Properties predicted by machine learning for known or invented materials

Calculations on VGe2 on an InGaP2 (110) substrate with ML-r2SCAN yield an interface energy of 0.98 J/m². With ML-r2SCAN, we obtain for amorphous Si0.51Sc0.49O1.481N0.183 (remark: a learned potential made the glass) a formation energy of -3.05 eV/atom. Calculations on the In0.375Ga0.625As0.0625Sb0.9375/Si1−xGex (x = 0.84375) heterojunction, coherently strained to (001)-oriented Si0.09375Ge0.90625 with ML-HSE06 with spin–orbit coupling (remark: this method failed a lab check) yield an electron barrier from the first layer into the second of 0.12 eV. With ML-DD-RSH-CAM, we obtain for Cr substituting for Zn (Cr_Zn) in ordered ZnGeAs1.5P0.5 (No. 5) (remark: further charges may be stable) a transition level above valence band (0/-1) of 1.00 eV.